Formula & Space group & Case & Functional & Remark & E(0/1-) - E$_{VBM}$ [eV] \\
\hline
tetragonal double perovskite GaO$_{6}$SbSr$_{2}$ & - & Li-on-Sr substitution & ML-r²SCAN with HSE06 band edges & further charges may be stable & 0.77 \\
Sr2In2O5 & Pbcm & Sr vacancy & ML-HSE06 & further charges may be stable & 0.51 \\
cubic Cr$_{4}$Mo$_{2}$O$_{24}$Rb$_{3}$Sc$_{3}$ & I23 & Cr antisite on the Sc site & ML-HSE06 & further charges may be stable & 3.56 \\
rhombohedral ordered Ba$_{0.5}$Ca$_{0.5}$SiI$_{6}$ & R-3m & missing I atom & ML-HSE06 & further charges may be stable & 1.88 \\
SnS & Pnma & Nb on Sn's site & ML-r²SCAN+rVV10 with HSE06 band edges & further charges may be stable & 1.07 \\
orthorhombic CuGa$_{2}$N$_{4}$P & Pmn2$_{1}$ & Ga antisite on the N site & ML-r²SCAN with HSE06 band edges & further charges may be stable & 2.09 \\
BeCdSn2As4 & I-4 & In on Cd's site & ML-r²SCAN+rVV10 with HSE06 band edges & further charges may be stable & 1.12 \\
monoclinic BNa$_{3}$P$_{2}$ & P2$_{1}$/c & Ni-on-Na substitution & ML-HSE06 & further charges may be stable & 1.98 \\